A fitted model's guesses for known or invented materials (not calculations):

ML-DFT-r2SCAN predicts that Zn₅Si₂₈P₄ (space group P2/m, No. 10) has a r2SCAN high-frequency relative permittivity of 12. ML-HSEsol predicts that MoO₃ (space group P6₃, No. 173) has a high-frequency dielectric constant of 5.0. ML-DFT-r2SCAN predicts that KBe₄P₃ (space group P4/mmm, No. 123) has a high-frequency dielectric constant of 7.2. ML-r2SCAN+U and HSE06 predicts that NiCrO2 (space group P21/m) has a high-frequency dielectric constant of 5.8. ML-DFT-HSE06 predicts that HgInAsS₄ (space group I4̄, No. 82) has a high-frequency dielectric constant of 6.4. ML-DFT-HSE06 predicts that MnLa₂Se₄ (space group I4̄2d, No. 122) has a high-frequency dielectric constant of 7.8. ML-DFT-r2SCAN gives tysonite LaF₃ (space group P3̄c1, No. 165) a high-frequency dielectric constant of 2.8. ML-DFT-r2SCAN predicts that Mg₆Sn₂Ge (space group P1̄, No. 2) has a r2SCAN high-frequency relative permittivity of 16. ML-DFT-r2SCAN predicts that Ca4SnTe5 (space group P-3m1) has a r2SCAN high-frequency relative permittivity of 7.8. ML-DFT-HSE06 predicts that Sc₆Be₁₃Cu₂Te₁₇Se₆ (space group Cc, No. 9) has a high-frequency dielectric constant of 7.5. ML-DFT-HSE06 gives Hf2Ta2O9 (space group P2/m) a high-frequency dielectric constant of 4.4. ML-DFT-HSE06 predicts that C₁₁H₁₁NO₃S₂ (space group P1̄, No. 2) has a high-frequency dielectric constant of 3.1. ML-DFT-r2SCAN predicts that C₇H₆CuIN₄ (space group C2, No. 5) has a high-frequency dielectric constant of 3.6. ML-DFT-HSE06 predicts that Ca₆Ta₂O₁₁ (space group P1, No. 1) has a high-frequency dielectric constant of 3.5. ML-DFT-HSE06 predicts that La2MoO6 (space group P212121) has a high-frequency dielectric constant of 4.3. ML-DFT-HSE06 predicts that SnNb(PO₄)₃ (space group R3c, No. 161) has a high-frequency dielectric constant of 2.8. ML-DFT-HSE06 gives Sc₁₄Ta₃Sb₃O₃₆ (space group P3m1, No. 156) a high-frequency dielectric constant of 4.2. ML-DFT-r2SCAN gives RaSr₃Ti₄O₁₂ (space group P4/mmm, No. 123) a r2SCAN high-frequency relative permittivity of 5.7. ML-DFT-r2SCAN predicts that MgGa₄O₇ (space group C2/c, No. 15) has a high-frequency dielectric constant of 3.2. ML-DFT-HSE06 predicts that NiSn₂O₃ (space group Pnma, No. 62) has a high-frequency dielectric constant of 6.7. ML-HSE06, on the structure from r2SCAN predicts that YScMo2O8 (space group Pm) has a high-frequency dielectric constant of 5.0. ML-DFT-r2SCAN gives BaMgTe2 (space group Pnma) a high-frequency dielectric constant of 6.2. ML-DFT-HSE06 gives RbEuO₂ (space group P2₁/c, No. 14) a high-frequency dielectric constant of 3.4. ML-DFT-HSE06 gives ScSb₁₅O₂₄ (space group Pm, No. 6) a high-frequency dielectric constant of 4.6.